Estimates, from a fitted model

# ML-estimated band gap [electron volts]; ML-estimated enthalpy of formation from the elements [eV/atom]
Bi3S2NO11, 3.6 -1.33
Ba1.2Sr0.8GeSb4Te10, 0.42 -0.53
CsFe2La3SiS9, 1.5 -1.70
P0.02Bi1.98O3, 3.0 -1.25
Eu2Ge2MnSe6O (#113), 2.0 -1.30
Rb3Yb2Br11, 2.2 -1.91
Cd0.53Hg0.47Te, 0.41 -0.33
La2CSe, 0.72 -1.38
KSi0.01Ge0.99As (#186), 0.9 -0.40
Ca0.77Fe0.23O, 2.7 -2.86
GaSb0.88Bi0.12, 0.40 -0.19
CsSn0.52Ge0.48Br3, 2.0 -1.32
Fe3Ta2O7.25S0.75, 1.8 -2.23
Cd4Si3, 0.63 0.08
NaLaGa4Te8, 1.2 -0.75
Rb2NaFeCl6, 2.2 -1.81